Machine-learning estimates, not calculations

| Compound | Theory | Remark | Work of separation [J/m²] |
|---|---|---|---|
| cubic LuRh$_{2}$(100)/fcc Au(100) stack | ML-r2SCAN+rVV10 | - | 3.6 |
| stannite Cu$_{2}$CdGeTe$_{4}$(001)/cubic GaN(100) stack | ML-r2SCAN+rVV10 | - | 1.66 |
| cubic Co$_{2}$MnSi(111)/TiSi$_{2}$(021) [Cmcm] stack | ML-r2SCAN+rVV10 | - | 4.43 |
| tetragonal Ba$_{2}$Nb$_{5}$O$_{9}$(001)/cubic ScF$_{3}$(100) stack | ML-r2SCAN+rVV10 | this method failed a lab check: work of separation | 0.94 |
| hexagonal Hf$_{5}$Si$_{3}$(10-10)/C15 NdPt$_{2}$(100) stack | ML-r2SCAN+rVV10 | - | 3.82 |
| tetragonal AgYTe$_{2}$(001)/hexagonal CaAgAs(10-10) stack | ML-r2SCAN+rVV10 | - | 1.07 |
| cubic ScN(100)/trigonal MgCl$_{2}$(0001) stack | ML-r2SCAN+rVV10 | - | 0.35 |
| Os(0001)/C(0001) (graphite type) | ML-r2SCAN+rVV10 | this method failed its lab check | 0.59 |
| trigonal Ta$_{2}$C(0001)/hexagonal Hf$_{5}$Ge$_{3}$(0001) stack | ML-r2SCAN+rVV10 | - | 4.39 |
| TiAl(101) on CdF2(110) (fluorite structure) | ML-r2SCAN+rVV10 | this method failed a lab check: a work of adhesion's change between two substrates | 2.13 |
| Im-3m Mo(100) on I4/mmm ZrH2(101) | ML-r2SCAN+rVV10 | - | 3.38 |
| cubic TlBr(110)/orthorhombic K$_{2}$PtS$_{2}$(011) stack | ML-r2SCAN+rVV10 | - | 0.42 |
| Cmcm HfGe2(001) on P-421c Pd4S(100) | ML-r2SCAN+rVV10 | - | 3.62 |
| Ru(0001)/fluorite-structured CoSi$_{2}$(111) | ML-r2SCAN+rVV10 | this method has passed no lab check, and failed one on pairs that react | 4.6 |
| cubic Si(111)/cubic SnTe(100) stack | ML-r2SCAN+rVV10 | - | 1.72 |
| tetragonal Ni$_{2}$B(110)/cubic NiAl(110) stack | ML-r2SCAN+rVV10 | - | 3.99 |